Learned estimates of DFT results for possibly hypothetical materials.

Q: What does ML-HSE06+SOC give for the junction between InxGa1−xP (x = 0.625) and In0.4375Ga0.5625As0.25P0.75 (substrate: InP(001)) (remark: this method failed a lab check)?
A: The conduction band offset ΔEc (positive if lower in In0.625Ga0.375P) is -0.02 eV.

Task: estimate the ML-HSE06+SOC result for the junction between In0.0625Al0.1875Ga0.75P and Sn1−xGex (x = 0.75) (substrate: Al0.9375Ga0.0625As(001)) (remark: this method failed a lab check).
Answer: conduction band offset ΔEc (positive if lower in In0.0625Al0.1875Ga0.75P) -0.14 eV

Task: estimate the ML-HSE06+SOC result for the junction between In0.8125Al0.1875As0.5P0.5 and GaAs1−xPx (x = 0.75) (substrate: In0.1875Al0.8125Sb(001)) (remark: this method failed a lab check).
Answer: conduction band offset ΔEc (positive if lower in In0.8125Al0.1875As0.5P0.5) -0.15 eV

Task: estimate the ML-HSE06+SOC result for GaSb/InAs0.125P0.875 on ZnSe(110) (remark: this method failed a lab check).
Answer: conduction band offset ΔEc (positive if lower in GaSb) -0.13 eV

Q: What does ML-HSE06+SOC give for the junction between InxGa1−xAs (x = 0.6875) and In0.375Al0.625As0.6875Sb0.3125 (substrate: In0.1875Al0.8125As0.8125Sb0.1875(001)) (remark: this method failed a lab check)?
A: The conduction band offset ΔEc (positive if lower in In0.6875Ga0.3125As) is 0.92 eV.

Q: What does ML-HSE06+SOC give for the junction between InAs1−xSbx (x = 0.0625) and InxGa1−xSb (x = 0.1875) (substrate: InP(001)) (remark: this method failed a lab check)?
A: The conduction band offset ΔEc (positive if lower in InAs0.9375Sb0.0625) is 0.91 eV.

Q: What does ML-HSE06+SOC give for the junction between Hg0.625Zn0.375S0.8125Te0.1875 and ZnxCd1−xSe (x = 0.8125) (substrate: Zn0.75Cd0.25Se(001)) (remark: this method failed a lab check)?
A: The conduction band offset ΔEc (positive if lower in Hg0.625Zn0.375S0.8125Te0.1875) is 0.98 eV.

Task: estimate the ML-HSE06+SOC result for Al0.3125Ga0.6875P/Zn0.875Mg0.125Se0.75Te0.25 on GaAs(001) (remark: this method failed a lab check).
Answer: conduction band offset ΔEc (positive if lower in Al0.3125Ga0.6875P) 0.15 eV

Q: What does ML-HSE06+SOC give for the junction between InxAl1−xAs (x = 0.3125) and AlxGa1−xSb (x = 0.4375) (substrate: Hg0.5Mg0.5S(110)) (remark: this method failed a lab check)?
A: The conduction band offset ΔEc (positive if lower in In0.3125Al0.6875As) is -0.07 eV.

Task: estimate the ML-HSE06+SOC result for the junction between InxAl1−xAs (x = 0.75) and In0.25Al0.1875Ga0.5625Sb (substrate: InAs(001)) (remark: this method failed a lab check).
Answer: conduction band offset ΔEc (positive if lower in In0.75Al0.25As) 0.73 eV

Q: What does ML-HSE06+SOC give for the junction between InAs and Al0.4375Ga0.5625As0.3125Sb0.6875 (substrate: GaSb(001)) (remark: this method failed a lab check)?
A: The conduction band offset ΔEc (positive if lower in InAs) is 1.00 eV.

Task: estimate the ML-HSE06+SOC result for the junction between AlP1−xSbx (x = 0.625) and MgSe (substrate: ZnSe(001)) (remark: this method failed a lab check).
Answer: conduction band offset ΔEc (positive if lower in AlP0.375Sb0.625) 0.23 eV